Machine-learning estimates, not calculations

cubic RuGe(100)/tetragonal Zr3GeO8(001)
functional: estimated r2SCAN+rVV10
W_sep: 1.7 J m⁻²

cubic PdCu3(110)/monoclinic Ta6S(100)
functional: estimated r2SCAN+rVV10
W_sep: 3.7 J m⁻²

bcc Nb(110)/hexagonal BaAgSb(0001)
functional: estimated r2SCAN+rVV10
remark: this method failed a lab check: work of separation
W_sep: 0.6 J m⁻²

Fd-3m ScNi2(110) on P3121 GeO2(10-11)
functional: estimated r2SCAN+rVV10
remark: this method failed a lab check: work of separation
W_sep: 3.2 J m⁻²

P4/nmm CuMnAs(001) on P-3m1 PtSe2(0001)
functional: estimated r2SCAN+rVV10
W_sep: 1.4 J m⁻²

α-V3S(101)/orthorhombic Pd2B(010)
functional: estimated r2SCAN+rVV10
W_sep: 3.1 J m⁻²

bcc Na(111)/monoclinic TaSe3(10-1)
functional: estimated r2SCAN+rVV10
W_sep: 1.1 J m⁻²

fluorite CaF2(110)/tetragonal HgCdTe2(100) [zincblende (110)]
functional: estimated r2SCAN+rVV10
W_sep: 0.3 J m⁻²